- GdCuOTe in P4/nmm, #129, T/K = 300: ML-r²SCAN median lifetime of heat-carrying phonons 2.24 ps
- AmAtF in P4/mmm, #123: ML-r²SCAN+rVV10 shifted to the HSE06 gap zero-frequency electronic birefringence Δn(0) 0.093
- junction between AlAsSb (Sb content 68.75%) and Al0.0625Ga0.9375As0.0625Sb0.9375, (001) orientation, at the in-plane lattice constant of InP: ML-HSE06 + spin-orbit coupling predicted band gap Eg of Al0.0625Ga0.9375As0.0625Sb0.9375 0.71 eV
- Ca5S4Se in P3m1: ML-r²SCAN+rVV10 and r²SCAN piezoelectric stress coefficient e33 maximized over crystal orientation 0.55 C/m²